README: all listed values are machine-learned estimates of what the stated method would give and should not be cited as calculations or measurements. Some random noise has been added.

Within ML-estimated r²SCAN+rVV10, the work of separation after relaxation for TaN-terminated tungsten carbide-structured tantalum nitride (10-11) covered first with B at a coverage of 1.83 ML and then with potassium(110) (remark: this method has passed no lab check, and failed one on pairs that react) comes to about 1.68 J m⁻².
Going by ML-estimated r2SCAN, the work of separation for cobalt disilicide (110) covered first with C impurities at 2.5e14 cm⁻² and then with antimony(0001) (remark: not checked against measurements) should be 1.00 J m⁻².
When the nickel monoaluminide (110)/VSi-terminated trivanadium silicide (001) interface with 5.4e14 atoms/cm² of N (remark: this method has passed no lab check, and failed one on pairs that react) is treated with ML-estimated r²SCAN+rVV10, the relaxed work of adhesion is about 3.0 J m⁻².
In this work, the relaxed separation work for dinickel silicide (210) coated with gold(111), with 3.2e14 O atoms per square centimetre at the boundary (remark: this method has passed no lab check, and failed one on pairs that react) at the ML-estimated r²SCAN+rVV10 level is about 1.89 J m⁻².
For the relaxed separation work for an overlayer of titanium nitride (001) on thorium dioxide (111) with N at a dose of 9.5e14 cm^-2 at the buried interface (remark: not checked against measurements), the ML-estimated r2SCAN value is 0.20 J m⁻².
Turning to rhodium(111) on lithium niobate (11-20) with 10.6 atoms/nm² of O trapped beneath the film (remark: not checked against measurements), the ML-estimated r2SCAN film-substrate work of separation (including relaxation, with the impurity remaining on the surface where it is more stable) amounts to 0.18 J m⁻².
Note on the interface between silver(111) and corundum-structured alumina(0001) containing 1.4e15 F atoms per square centimetre (remark: this method failed a lab check: a work of adhesion's change between two substrates): film-substrate work of separation (including relaxation, with the impurity remaining on the surface where it is more stable) with ML-estimated r²SCAN+rVV10 is 2.2 J m⁻².
Entry for a layer of copper(111) on a substrate of strontium fluoride (110) with 12.8 atoms of Cl per square nanometre sandwiched between them (remark: this method failed a lab check: a work of adhesion's change between two substrates): ML-estimated r²SCAN+rVV10 relaxed work of separation (impurity left on the energetically preferred surface) = 0.33 J m⁻².
The ML-estimated r²SCAN+rVV10 value of the impurity-modified work of separation for C54-structured titanium disilicide (111) coated with aluminum(001), with 13.4 atoms of O per square nanometre at the boundary (remark: this method has passed no lab check, and failed one on pairs that react) is about 0.4 J m⁻².
For the interfacial work of separation for the iridium(111)/zinc oxide (10-10) stack with 11.9 atoms of N per square nanometre between the layers (remark: this method failed a lab check: a work of adhesion's change between two substrates), the ML-estimated r²SCAN+rVV10 value is 0.6 J m⁻².
With the ML-estimated r2SCAN functional, the relaxed separation work for niobium(110) on Ti-terminated pentatitanium trisilicide (0001) with 8.4 atoms/nm² of O between them (remark: not checked against measurements) works out to about 2.0 J m⁻².
